Machine-learning estimates, not calculations

| Formula | Method | Remark | Result |
|---|---|---|---|
| Fm-3m Au(100)/R-3m B(11-20) interface | surrogate r²SCAN+rVV10 | this method failed a lab check: work of separation | separation work 2.59 J/m2 |
| Pm-3m ThTe(110)/Pnnm CaBr2(110) interface | surrogate r²SCAN+rVV10 | this method failed a lab check: work of separation | separation work 0.43 J/m2 |
| Fm-3m InTe(110)/Fm-3m Al(100) interface | surrogate r²SCAN+rVV10 | - | separation work 0.95 J/m2 |
| Sr(001) on YSi(111) (CrB structure) | surrogate r²SCAN+rVV10 | this method has passed no lab check, and failed one on pairs that react | ideal work of separation (W_sep) 1.08 J/m2 |